| formula | symmetry | case | theory | result |
|---|---|---|---|---|
| Zr (0001) on top of scheelite-type CaWO₄ (001) | - | - | ML-r2SCAN+rVV10 with HSE06 band edges | electron barrier 1.03 eV |
| Ba3NiRhO6 | C2/c | (11-1) surface, from the bulk band edges | ML-hybrid DFT (HSE06) | ionization potential 3.44 eV |
| ScRh₂In | Fm3̄m, cubic | pair of In_Sc and Sc_In antisite defects, charge: 0 | ML-DFT (r2SCAN) | energy to exchange two nearby atoms 1.32 eV |
| Li₂HgBr₅ | Cm, monoclinic | - | ML-hybrid DFT (HSE06) | predicted band gap 1.45 eV |